Values estimated by a neural network for real and hypothetical materials:

formula, space group, case, theory, remark, ε(+1/0) − Ev [eV]
Mg3ZnO4, P-43m, F on O's site, ML-r2SCAN with HSE06 band edges, further charges may be stable, 4.3
Ca3WO6, R-3, Nb on O's site, ML-HSE, further charges may be stable, 3.8
SrCaAg2P2, P-3m1, v_P defect, ML-r2SCAN+rVV10 with HSE06 band edges, further charges may be stable, 0.4
Ba5Pt2O9, P321, Cl_O defect, ML-DD-RSH-CAM, further charges may be stable, 2.3
Y2Sc4Te9, P-3c1, interstitial Te, ML-r2SCAN+rVV10 with HSE06 band edges, further charges may be stable, 0.1
CsInO2, R-3m, Cs_i defect, ML-r2SCAN with HSE06 band edges, further charges may be stable, 3.3
BaTiO3, R3m, Ta_Ti defect, ML-HSE, further charges may be stable, 3.6
Sr2GaSbO6, I4/m, Nd on Ga's site, ML-r2SCAN with HSE06 band edges, further charges may be stable; 4f levels left out, 0.5